Approximate values: calculated results with some random noise added.

This section concerns P63mc CdS(10-10) on I4/mmm Nd2O2Te(101) (remark: 4f levels left out), whose VBM of CdS relative to Nd2O2Te in approximate r²SCAN+rVV10 with HSE06 band edges is -1.75 eV.
Method: approximate r²SCAN+rVV10 with HSE06 band edges; property: VBM of Cu2CdSnTe4 relative to Mg2Ge; structure: the stannite-type Cu2CdSnTe4(001)/cubic Mg2Ge(110) heterojunction; value: about -0.34 eV.
For reference, the approximate r²SCAN+rVV10 with HSE06 band edges VBM of SiS2 relative to InGaN2 for the orthorhombic SiS2(010)/orthorhombic InGaN2(100) [wurtzite (11-20)] heterojunction is about -0.9 eV.
Evaluating the VBM of SrMg2As2 relative to Si for the trigonal SrMg2As2(0001)/cubic Si(111) heterojunction with approximate r²SCAN+rVV10 with HSE06 band edges gives -0.7 eV.
For the orthorhombic AlGaN2(100) [wurtzite (11-20)]/trigonal SrMg2As2(0001) heterojunction, approximate r²SCAN+rVV10 with HSE06 band edges gives the VBM of AlGaN2 relative to SrMg2As2 as -1.82 eV.
Using approximate r²SCAN+rVV10 with HSE06 band edges, we find that the VBM of Y2SiO5 relative to InGaO3 for the monoclinic Y2SiO5(10-1)/hexagonal InGaO3(10-10) heterojunction is 0.01 eV.
The VBM of AlSb relative to InP for the B3 AlSb(110)/cubic InP(110) heterojunction, according to approximate r²SCAN+rVV10 with HSE06 band edges, is 1.38 eV.
For the trigonal SrZn2As2(10-11)/B1 MgO(100) heterojunction, the VBM of SrZn2As2 relative to MgO expected from approximate r²SCAN+rVV10 with HSE06 band edges is 2.86 eV.
For P-6m2 InSe(0001) on P213 RuSi(100), approximate r²SCAN+rVV10 with HSE06 band edges gives the VBM of InSe relative to RuSi as about -0.77 eV.
Question: For the cubic MgTe2(110)/monoclinic As2Te3(001) heterojunction, what is the VBM of MgTe2 relative to As2Te3 in approximate r²SCAN+rVV10 with HSE06 band edges? Answer: about -0.34 eV.
According to approximate r²SCAN+rVV10 with HSE06 band edges, the VBM of Cs2PtCl6 relative to Sb2Se3 for Fm-3m Cs2PtCl6(110) on Pnma Sb2Se3(100) equals -2.1 eV.
What does approximate r²SCAN+rVV10 with HSE06 band edges give for the VBM of KAgO relative to PtS2 of the tetragonal KAgO(110)/trigonal PtS2(0001) heterojunction? 0.41 eV.
Approximate r²SCAN+rVV10 with HSE06 band edges VBM of IrAs3 relative to BaF2 for the skutterudite IrAs3(110)/cubic BaF2(110) heterojunction: 5.83 eV.
If approximate r²SCAN+rVV10 with HSE06 band edges is used for the hexagonal CdS(10-10)/cubic PbSe(100) heterojunction, the resulting VBM of CdS relative to PbSe is about -1.5 eV.
Result for the trigonal CaSb2O6(10-12)/cubic C(100) heterojunction, approximate r²SCAN+rVV10 with HSE06 band edges level, VBM of CaSb2O6 relative to C: -1.6 eV.
If approximate r²SCAN+rVV10 with HSE06 band edges is used for the monoclinic SrBi2O4(100)/SiO2(100) (P4_12_12) heterojunction, the resulting VBM of SrBi2O4 relative to SiO2 is 2.7 eV.
The value we adopt for the approximate r²SCAN+rVV10 with HSE06 band edges VBM of TiCoSb relative to LaYO3 of the cubic TiCoSb(110)/orthorhombic LaYO3(100) heterojunction is about 3.2 eV.
